Estimates, from a fitted model

Each compound, then its ML-estimated volume per atom [Å³ per atom]
SnCo5B2O10: 10.30
V2SrCs2O7: 18.94
Ga6Ni6Tb: 13.82
Rb3Ge2W3O13: 15.56
MnSeB2O6: 11.09
OsNdBa2O6: 15.21
AlCe4Te7: 32.6
CaTa3.6Nb0.4O11: 12.80
EuBr2 (P21/c): 31.8
CrH10C4Se2Cl3O: 13.37
Ca2OH6: 10.25
Pb0.82Sn0.18Se: 28.5
Cu4LaSr2O8: 12.93
Ba2FeAsS5: 25.9
Rb2BH5C4S7 (P212121, no. 19): 18.24
TmLiTe8O8: 19.50